Machine-learning estimates, not calculations

With estimated r²SCAN+rVV10, we obtain for Pnma YScO3(001) on P-4m2 AlInP2(100) [zincblende (110)] a work of separation (WoS) of 2.1 J/m^2.

With estimated r²SCAN+rVV10, we obtain for the Mg-terminated MgB2(0001) (aluminium diboride structure)/Zn(0001) interface (remark: this method has passed no lab check, and failed one on pairs that react) an interfacial cleavage energy of 1.8 J/m^2.

Calculations on the LaGaO3(100) (orthorhombic perovskite structure)/Al(001) interface with estimated r²SCAN+rVV10 (remark: this method failed a lab check: a work of adhesion's change between two substrates) yield an interfacial cleavage energy of 1.6 J/m^2.

With estimated r²SCAN+rVV10, we obtain for P63/mmc Lu(10-11) on Pnma PtSi(100) a work of separation (WoS) of 4.1 J/m^2.

Calculations on a W5Si3(100) (I4/mcm)/Hf(10-10) (P63/mmc) stack with estimated r²SCAN+rVV10 yield a work of separation (WoS) of 4.1 J/m^2.

With estimated r²SCAN+rVV10, we obtain for a RbTmS2(0001) (R-3m)/CaI2(0001) (P-3m1) stack a work of separation (WoS) of 0.2 J/m^2.

Calculations on a MoO2(10-1) (P21/c)/DyH2(111) (Fm-3m) stack with estimated r²SCAN+rVV10 yield a work of separation (WoS) of 2.9 J/m^2.

With estimated r²SCAN+rVV10, we obtain for a CoAl(110) (Pm-3m)/BaSnO3(100) (Pm-3m) stack (remark: this method failed a lab check: work of separation) a work of separation (WoS) of 2.3 J/m^2.

With estimated r²SCAN+rVV10, we obtain for Fddd TiGe2(010) on P-3m1 SiTe2(0001) a work of separation (WoS) of 1 J/m^2.

With estimated r²SCAN+rVV10, we obtain for Pm-3m K3AuO(110) on I-42m Cu2ZnGeS4(001) a work of separation (WoS) of 0.8 J/m^2.

With estimated r²SCAN+rVV10, we obtain for a Cu(100) (Fm-3m)/NdZn(110) (Pm-3m) stack a work of separation (WoS) of 2.6 J/m^2.

With estimated r²SCAN+rVV10, we obtain for a BeO(11-20) (P63mc)/CaF2(110) (Fm-3m) stack a work of separation (WoS) of 0.7 J/m^2.